Q: What does ML-DFT (r2SCAN) give for RbBa2Hf2TaO9 in Cmcm?
A: The K_0 is 141 GPa.

Task: estimate the ML-r²SCAN+rVV10 with HSE06 band edges result for P4/mmm MnIr(101) on I4/mmm Ca4As2O(101) (remark: this method failed a lab check).
Answer: Schottky barrier to the conduction band 0.55 eV

Q: What does ML-DFT (r2SCAN) give for Fe5Ti15As6P4C10 in Pm?
A: The plasma frequency is 1.89 eV.

Q: What does ML-DFT (r2SCAN) give for LiIn5P4Te2 in R3m?
A: The shear modulus of elasticity is 23.5 GPa.

Task: estimate the ML-DFT (r2SCAN) result for amorphous SiO2/HfO2 with an oxide layer of 75% Sn and 25% Ra (remark: a learned potential made the glass; this method failed a lab check; the HfO2 is largely crystalline).
Answer: Vth change -0.422 V

Q: What does ML-r²SCAN+rVV10 give for amorphous SiAlYON (16.6 at.% Si, 12.4 at.% Al, 12.4 at.% Y, 35.2 at.% O and 23.4 at.% N) (remark: a learned potential made the glass)?
A: The E_form is -2.53 eV/atom.

Task: estimate the ML-r²SCAN+rVV10 result for Rh(001) on Al-ended Ti2AlN(0001) (211 MAX structure) (remark: this method failed a lab check).
Answer: work of interfacial separation per unit area 5.47 J/m2

Q: What does an ML model of a learned potential give for amorphous Y43Mg39La11Si7 oxide?
A: The volumetric mass density is 4.47 g/cm³.

Q: What does ML-r²SCAN with HSE06's shift give for amorphous Ge71S14Te15 (remark: a learned potential made the glass; this method failed a lab check)?
A: The estimated E_g (Tauc) is 0.36 eV.

Q: What does ML-r²SCAN+rVV10 give for Zr3GeO8(001) grown on Cu2CdSnTe4(101) (remark: this method failed a lab check)?
A: The interface separation energy is 0.51 J/m2.

Task: estimate the ML-r²SCAN+rVV10 result for a film of scandium trialuminide (111) on zinc aluminate (001) (spinel type) (remark: this method failed a lab check).
Answer: work of interfacial separation per unit area 1.05 J/m2

Q: What does ML-hybrid DFT (HSE06) give for VSn16Li12Ca3O48 in Fmm2?
A: The estimated VBM–CBM gap is 2.24 eV.